Learned estimates of DFT results for possibly hypothetical materials (not first-principles results)

tantalum germanium barium tungsten oxide glass (Ta₀.₅₅Ge₀.₂₅Ba₀.₁₃W₀.₀₇O₂.₂₁₅) / ML-r²SCAN (remark: a learned potential made the glass) / dielectric constant κ (static): 13.9
rutile-type iridium oxide (110)/trigonal tin diselenide (0001) / ML-r2SCAN+rVV10 with HSE06 band edges (remark: this method failed a lab check) / Φ_Bn: 0.42 eV
BaSrInNbO₆ (F4̄3m) / ML-r2SCAN+rVV10 / hole mass: 2.00 mₑ
Cs₃ScAs₂ (Ibam) / ML-r2SCAN+rVV10 / electron effective mass: 0.45 mₑ